At the ML-r2SCAN with HSE06 band edges level, interstitial N in LaMg2TaN4 [P3121] (in the growth that favours it most) (remark: further charges may be stable) shows a formation energy with the Fermi level at midgap of 2.6 eV.

At the ML-r²SCAN level, the crystalline Mo3WN4/a-ZrO2 interface, interfacial oxygen 2 nm⁻² (remark: a learned potential made the glass) shows an unrelaxed work of separation of 3.4 J m⁻².

According to ML-r2SCAN+rVV10 with HSE06 band edges, a film of MgGeN2(010) on Ge(110) has a valence band offset Ev(MgGeN2) − Ev(Ge) of -2.5 eV.

At the ML-r2SCAN+rVV10 level, La3SeS2 [Pmmm] shows a shear elastic modulus of 39 GPa.